Estimates for ideal, clean interfaces

According to ML-r2SCAN+rVV10, Fm-3m HoN(100) grown on P-3m1 CaCd<sub>2</sub>Sb<sub>2</sub>(0001) has a work of separation W<sub>sep</sub> of 0.72 J/m2.

According to ML-r2SCAN+rVV10, R-3m PtCoO<sub>2</sub>(0001) grown on Fm-3m NiSi<sub>2</sub>(111) has a work of separation W<sub>sep</sub> of 5.5 J/m2.

At the ML-r2SCAN+rVV10 level, Pm-3m NdHg(110) on P63/mmc Mg(0001) shows a work of separation W<sub>sep</sub> of 1.47 J/m2.

According to ML-r2SCAN+rVV10, P6<sub>3</sub>/mmc C(0001) grown on Pmc2<sub>1</sub> ScAlN<sub>2</sub>(010) [wurtzite (10-10)] (remark: this method failed a lab check: work of separation) has a work of separation W<sub>sep</sub> of 0.58 J/m2.

At the ML-r2SCAN+rVV10 level, P6<sub>3</sub>/mmc Tc(10-11) grown on P4<sub>2</sub>/mnm MoO<sub>2</sub>(001) shows a work of separation W<sub>sep</sub> of 3.09 J/m2.

At the ML-r2SCAN+rVV10 level, P4/nmm TaMoN(001) grown on I4/mmm ZrAl<sub>3</sub>(001) shows a work of separation W<sub>sep</sub> of 2.02 J/m2.

At the ML-r2SCAN+rVV10 level, P6<sub>3</sub>/mmc NiSb(0001) grown on Fm-3m SrCl<sub>2</sub>(110) (remark: this method failed a lab check: work of separation) shows a work of separation W<sub>sep</sub> of 1.03 J/m2.

According to ML-r2SCAN+rVV10, Fm-3m Cu(110) grown on P4/mmm MnIr(110) has a work of separation W<sub>sep</sub> of 3.6 J/m2.

At the ML-r2SCAN+rVV10 level, P2<sub>1</sub>/m ZrTe<sub>3</sub>(10-1) grown on Fd-3m Si(100) (remark: this method failed a lab check: work of separation) shows a work of separation W<sub>sep</sub> of 1.5 J/m2.

At the ML-r2SCAN+rVV10 level, Im-3m Mo(111) grown on R-3m RbYS<sub>2</sub>(10-14) (remark: this method failed a lab check: work of separation) shows a work of separation W<sub>sep</sub> of 1.39 J/m2.

At the ML-r2SCAN+rVV10 level, I4/mcm Ta<sub>2</sub>Ni(211) grown on Fm-3m Co(100) shows a work of separation W<sub>sep</sub> of 5.09 J/m2.

According to ML-r2SCAN+rVV10, P63/mmc Pt2B(0001) on P63/mmc Tm(0001) has a work of separation W<sub>sep</sub> of 4.7 J/m2.

According to ML-r2SCAN+rVV10, Fm-3m ScAs(100) grown on Cmcm YGe(001) has a work of separation W<sub>sep</sub> of 1.16 J/m2.

According to ML-r2SCAN+rVV10, Re(0001) on GaN(11−20) (wurtzite structure) (remark: this method failed its lab check) has a work of separation W<sub>sep</sub> of 2.54 J/m2.

At the ML-r2SCAN+rVV10 level, C2/m NbSb<sub>2</sub>(10-1) grown on Pnnm FeSe<sub>2</sub>(001) (remark: this method failed a lab check: work of separation) shows a work of separation W<sub>sep</sub> of 0.96 J/m2.

At the ML-r2SCAN+rVV10 level, Im-3m Li(100) on P2/c InNbO4(010) (remark: this method failed a lab check: work of separation) shows a work of separation W<sub>sep</sub> of 2.39 J/m2.

At the ML-r2SCAN+rVV10 level, Pbcn Rh<sub>2</sub>S<sub>3</sub>(100) grown on Ima2 Sr<sub>2</sub>In<sub>2</sub>O<sub>5</sub>(100) shows a work of separation W<sub>sep</sub> of 1.6 J/m2.

At the ML-r2SCAN+rVV10 level, Cmcm TiSi<sub>2</sub>(010) grown on Pnnm Ti<sub>2</sub>Se(100) shows a work of separation W<sub>sep</sub> of 3.73 J/m2.

According to ML-r2SCAN+rVV10, Fd-3m LaPt2(110) on P63mc MoN(10-11) has a work of separation W<sub>sep</sub> of 2.95 J/m2.

At the ML-r2SCAN+rVV10 level, Im-3m Na(110) grown on Fm-3m LaBi(100) shows a work of separation W<sub>sep</sub> of 0.67 J/m2.

According to ML-r2SCAN+rVV10, Im-3m Mo(110) grown on Cmce KO(111) (remark: this method failed a lab check: work of separation) has a work of separation W<sub>sep</sub> of 0.46 J/m2.

According to ML-r2SCAN+rVV10, Sr(111) on CaTiO<sub>3</sub>(001) (orthorhombic perovskite type) (remark: this method failed a lab check: a work of adhesion's change between two substrates) has a work of separation W<sub>sep</sub> of 1.04 J/m2.

According to ML-r2SCAN+rVV10, Pm-3m RuAl(110) grown on Fm-3m HoTe(100) has a work of separation W<sub>sep</sub> of 2.17 J/m2.

According to ML-r2SCAN+rVV10, I4/mmm TaNi2(001) on Fm-3m LiBr(100) (remark: this method failed a lab check: work of separation) has a work of separation W<sub>sep</sub> of 0.58 J/m2.